ML estimates

formula	space group	case	method	result
Cd2MgO3	Cmcm, No. 63	300 K	ML-r²SCAN	isotopically pure lattice thermal conductivity 11.3 W/(m K)
AlAgMg2Po4	I-42m, No. 121	-	ML-r²SCAN	mean lattice thermal conductivity with one isotope of each element at 300 K by the Boltzmann equation in r2SCAN 1.66 W/(m K)
Gd6TeO12	Pnnm	temperature: 300	ML-r²SCAN	mean lattice thermal conductivity with one isotope of each element at 300 K by the Boltzmann equation in r2SCAN 4.5 W/(m K)
Zn3CaTe4	P-43m, No. 215	300 K	ML-r²SCAN	isotopically pure lattice thermal conductivity 2.61 W/(m K)
CdTi4As6O24	P2_1/c, No. 14	temperature: 300	ML-r²SCAN	mean lattice thermal conductivity with one isotope of each element at 300 K by the Boltzmann equation in r2SCAN 1.39 W/(m K)
Ni3CaO6	R-3, No. 148	300 K	ML-r2SCAN+U	isotopically pure lattice thermal conductivity 14.2 W/(m K)
GaBiSO6	P-31c, No. 163	300 K	ML-r²SCAN	isotopically pure lattice thermal conductivity 4.2 W/(m K)
NbSbO5	P2_1/m, No. 11	300 K	ML-r²SCAN	isotopically pure lattice thermal conductivity 11.9 W/(m K)
RbVS2O8	P-3, No. 147	300 K	ML-r2SCAN+U	isotopically pure lattice thermal conductivity 1.85 W/(m K)
LiNaTe	Pnma, No. 62	-	ML-r2SCAN+rVV10	mean lattice thermal conductivity with one isotope of each element at 300 K by the Boltzmann equation in r2SCAN 2.54 W/(m K)
PaSr2P3	R-3m, No. 166	300 K	ML-r2SCAN+rVV10	isotopically pure lattice thermal conductivity 6.8 W/(m K)
Pd6MoNi2Cr3O23	I4_1/amd, No. 141	300 K	ML-r2SCAN+U	isotopically pure lattice thermal conductivity 12.1 W/(m K)
V2ZrO4	Cmmm, No. 65	300 K	ML-r2SCAN+U	isotopically pure lattice thermal conductivity 17.8 W/(m K)
Cu5In5Cd9MnS20	C2/m, No. 12	-	ML-r²SCAN	mean lattice thermal conductivity with one isotope of each element at 300 K by the Boltzmann equation in r2SCAN 2.77 W/(m K)
Nb4Li2O11	C2/c, No. 15	temperature: 300	ML-r2SCAN+rVV10	mean lattice thermal conductivity with one isotope of each element at 300 K by the Boltzmann equation in r2SCAN 2.52 W/(m K)
ordered Mg0.25Cd0.25Zn0.5Te	I-42m, No. 121	-	ML-r²SCAN	mean lattice thermal conductivity with one isotope of each element at 300 K by the Boltzmann equation in r2SCAN 6.7 W/(m K)